A fitted model's guesses

ML-r²SCANh gives In₂GeTe [I-42d] an estimated energy gap of 0.64 eV.